ML-r2SCAN predicts that Pd dissolved in Ta at 400 K has a free energy of solute segregation to grain boundaries of -0.6 eV.
ML-r2SCAN predicts that La dissolved in Ag at 800 K has a free energy of solute segregation to grain boundaries of -0.9 eV.
ML-r2SCAN predicts that Ba dissolved in Ru at 800 K has a free energy of solute segregation to grain boundaries of -1.9 eV.
ML-r2SCAN gives Cr dissolved in Ag at 650 K a free energy of solute segregation to grain boundaries of 0.0 eV.
ML-r2SCAN predicts that Tc dissolved in Ag at 600 K has a free energy of solute segregation to grain boundaries of 0.0 eV.
ML-r2SCAN predicts that Li dissolved in Pt at 400 K has a free energy of solute segregation to grain boundaries of 0.0 eV.
ML-r2SCAN predicts that Rh in Cu at 500 K has a free energy of solute segregation to grain boundaries of -0.1 eV.
ML-r2SCAN predicts that P dissolved in Cu at 900 K has a free energy of solute segregation to grain boundaries of -0.8 eV.
ML-r2SCAN gives Te dissolved in Al at 400 K a free energy of solute segregation to grain boundaries of -1.1 eV.
ML-r2SCAN predicts that Ni dissolved in Ti at 650 K has a free energy of solute segregation to grain boundaries of -0.6 eV.
ML-r2SCAN predicts that Zr dissolved in Ag at 600 K has a free energy of solute segregation to grain boundaries of -0.1 eV.
ML-r2SCAN predicts that Ca in Mo at 600 K has a free energy of solute segregation to grain boundaries of -1.5 eV.
ML-r2SCAN gives Tl dissolved in Co at 400 K a free energy of solute segregation to grain boundaries of -0.9 eV.
ML-r2SCAN predicts that La dissolved in Al at 900 K has a free energy of solute segregation to grain boundaries of -1.8 eV.
ML-r2SCAN gives O dissolved in Ir at 650 K a free energy of solute segregation to grain boundaries of -1.4 eV.
ML-r2SCAN predicts that Ti in Ru at 900 K has a free energy of solute segregation to grain boundaries of -0.3 eV.
ML-r2SCAN predicts that the Si impurity in HCP Co at T = 750 K has a free energy of solute segregation to grain boundaries of -0.3 eV.
ML-r2SCAN predicts that Sn in Al at 450 K has a free energy of solute segregation to grain boundaries of -0.7 eV.
ML-r2SCAN predicts that N dissolved in Au at 800 K has a free energy of solute segregation to grain boundaries of -0.3 eV.
ML-r2SCAN predicts that I in Ru at 650 K has a free energy of solute segregation to grain boundaries of -1.4 eV.
ML-r2SCAN predicts that Tl in Rh at 550 K has a free energy of solute segregation to grain boundaries of -0.8 eV.
ML-r2SCAN predicts that La dissolved in Al at 800 K has a free energy of solute segregation to grain boundaries of -1.8 eV.
ML-r2SCAN gives Ge dissolved in Ni at 450 K a free energy of solute segregation to grain boundaries of -0.4 eV.
ML-r2SCAN predicts that Zn dissolved in Ag at 900 K has a free energy of solute segregation to grain boundaries of -0.1 eV.
ML-r2SCAN gives Li dissolved in Ag at 450 K a free energy of solute segregation to grain boundaries of -0.1 eV.
ML-r2SCAN gives Te dissolved in Mo at 400 K a free energy of solute segregation to grain boundaries of -1.4 eV.
ML-r2SCAN predicts that Au dissolved in Cu at 800 K has a free energy of solute segregation to grain boundaries of -0.3 eV.
ML-r2SCAN gives Tl dissolved in Al at 650 K a free energy of solute segregation to grain boundaries of -0.7 eV.
ML-r2SCAN predicts that B in Al at 500 K has a free energy of solute segregation to grain boundaries of -0.8 eV.
ML-r2SCAN gives Pt dissolved in Ti at 600 K a free energy of solute segregation to grain boundaries of -0.4 eV.
ML-r2SCAN predicts that Tc dissolved in Ni at 850 K has a free energy of solute segregation to grain boundaries of -0.2 eV.